Estimated by a model fitted to DFT

Task: estimate the ML-r²SCAN+rVV10 result for a Tl(101̄0)/WO₃(001) stack (remark: this method failed a lab check: work of separation).
Answer: work of separation 0.73 J/m²

Task: estimate the ML-r²SCAN+rVV10 result for the Cu₃Au(111)/ZnWO₄(010) interface (remark: this method failed a lab check: a work of adhesion's change between two substrates).
Answer: work of separation 0.77 J/m²

Q: What does ML-r²SCAN+rVV10 give for a NbPd₃(101)/Cu(111) stack?
A: The work of separation is 3.6 J/m².

Q: What does ML-r²SCAN+rVV10 give for an YGe(001)/Ta₃AlC₂(0001) stack?
A: The work of separation is 3.08 J/m².

Q: What does ML-r²SCAN+rVV10 give for a Bi₂Se₃(0001)/RbHoO₂(0001) stack?
A: The work of separation is 0.34 J/m².

Task: estimate the ML-r²SCAN+rVV10 result for a MoC(101̄0)/In₂O₃(110) stack (remark: this method failed a lab check: work of separation).
Answer: work of separation 1.96 J/m²

Q: What does ML-r²SCAN+rVV10 give for a cubic TaN(100)/TbZn(111) stack?
A: The work of separation is 2.42 J/m².

Task: estimate the ML-r²SCAN+rVV10 result for a Zr₂Si(001)/TiAl(101) stack.
Answer: work of separation 3.36 J/m²

Q: What does ML-r²SCAN+rVV10 give for P-3m1 Ni2In3(10-10) on Pnma Cr3C(001)?
A: The work of separation is 3.82 J/m².

Task: estimate the ML-r²SCAN+rVV10 result for a FeRh(100)/XeF₂(101) stack (remark: this method failed a lab check: work of separation).
Answer: work of separation 6.81 J/m²

Task: estimate the ML-r²SCAN+rVV10 result for an Os(0001)/CdAs₂(110) stack (remark: this method failed a lab check: work of separation).
Answer: work of separation 2.08 J/m²

Task: estimate the ML-r²SCAN+rVV10 result for a Cu(100)/Ti₆Ge₅(010) stack.
Answer: work of separation 3.01 J/m²

Task: estimate the ML-r²SCAN+rVV10 result for an Ir₂Si(010)/Sr₃SnO(100) stack.
Answer: work of separation 2.23 J/m²

Task: estimate the ML-r²SCAN+rVV10 result for a CoPt(101)/Ti₂AlC(0001) stack.
Answer: work of separation 5.19 J/m²

Task: estimate the ML-r²SCAN+rVV10 result for a fcc Co(111)/GaS(0001) stack (remark: this method failed a lab check: work of separation).
Answer: work of separation 0.75 J/m²

Q: What does ML-r²SCAN+rVV10 give for an Au(100)/ZnTe(100) stack (remark: this method failed a lab check: work of separation)?
A: The work of separation is 1.07 J/m².